Surrogate-model predictions

According to ML-predicted r2SCAN+rVV10, MgBr2 (0001) deposited on HfSe3 (10-1) has an ideal work of separation of 0.2 J/m2.
At the ML-predicted r2SCAN+rVV10 level, Hf (10-11) deposited on W5Si3 (100) shows an ideal work of separation of 3.7 J/m2.
At the ML-predicted r2SCAN+rVV10 level, Fe (110) deposited on Hf2Ge (101) shows an ideal work of separation of 3.4 J/m2.
According to ML-predicted r2SCAN+rVV10, HoHg (110) deposited on Pd5B2 (100) has an ideal work of separation of 3.3 J/m2.
According to ML-predicted r2SCAN+rVV10, LaZn (110) deposited on Na2PtO2 (010) (remark: this method failed a lab check: work of separation) has an ideal work of separation of 1.4 J/m2.
According to ML-predicted r2SCAN+rVV10, MnAl (201) deposited on LaAsTe (001) (remark: this method failed a lab check: work of separation) has an ideal work of separation of 1.5 J/m2.
At the ML-predicted r2SCAN+rVV10 level, SrHg (110) deposited on CaZrO3 (100) (remark: this method failed a lab check: work of separation) shows an ideal work of separation of 1.2 J/m2.
According to ML-predicted r2SCAN+rVV10, TmMg (110) deposited on Mg3NF3 (100) (remark: this method failed a lab check: work of separation) has an ideal work of separation of 1.2 J/m2.
At the ML-predicted r2SCAN+rVV10 level, CuZn(110) on SrF2(111) (fluorite structure) (remark: this method failed a lab check: a work of adhesion's change between two substrates) shows an ideal work of separation of 0.4 J/m2.
According to ML-predicted r2SCAN+rVV10, the Ru (0001)–Ta2Si (112) interface (remark: this method has passed no lab check, and failed one on pairs that react) has an ideal work of separation of 5.1 J/m2.
According to ML-predicted r2SCAN+rVV10, P6/mmm YB2(10-11) on C2/c LaNbO4(110) (remark: this method failed a lab check: work of separation) has an ideal work of separation of 1.6 J/m2.
According to ML-predicted r2SCAN+rVV10, HoRh (110) deposited on Ba3MgNb2O9 (11-20) (remark: this method failed a lab check: work of separation) has an ideal work of separation of 1.8 J/m2.
According to ML-predicted r2SCAN+rVV10, YNi2 (110) deposited on Ti2O (10-10) has an ideal work of separation of 4.2 J/m2.
At the ML-predicted r2SCAN+rVV10 level, the Y (0001)–C-terminated WC (0001) interface (remark: this method has passed no lab check, and failed one on pairs that react) shows an ideal work of separation of 6.2 J/m2.
According to ML-predicted r2SCAN+rVV10, Fm-3m HfB12(110) on Pm-3m CsBr(110) (remark: this method failed a lab check: work of separation) has an ideal work of separation of 0.8 J/m2.
At the ML-predicted r2SCAN+rVV10 level, C2/m Nb6C5(110) on I4/mcm CuAl2(110) shows an ideal work of separation of 3.1 J/m2.
According to ML-predicted r2SCAN+rVV10, Pnma NiSi(111) on Pmmn TaNi3(010) has an ideal work of separation of 4.7 J/m2.
According to ML-predicted r2SCAN+rVV10, Ag (111) deposited on LuNbO4 (010) (remark: this method failed a lab check: work of separation) has an ideal work of separation of 0.5 J/m2.
According to ML-predicted r2SCAN+rVV10, Rh (111) deposited on bcc W (110) has an ideal work of separation of 5.9 J/m2.
At the ML-predicted r2SCAN+rVV10 level, BaO2H2 (001) deposited on BiI3 (0001) shows an ideal work of separation of 0.3 J/m2.
According to ML-predicted r2SCAN+rVV10, Tm (0001) deposited on Pt (110) has an ideal work of separation of 5.7 J/m2.
At the ML-predicted r2SCAN+rVV10 level, P63/mmc Tl(10-11) on Pnnm OsSb2(110) (remark: this method failed a lab check: work of separation) shows an ideal work of separation of 1 J/m2.
At the ML-predicted r2SCAN+rVV10 level, NbAu2 (10-10) deposited on CuTe (001) shows an ideal work of separation of 2.1 J/m2.
At the ML-predicted r2SCAN+rVV10 level, CoSn2 (100) deposited on Na2O (110) (remark: this method failed a lab check: work of separation) shows an ideal work of separation of 1 J/m2.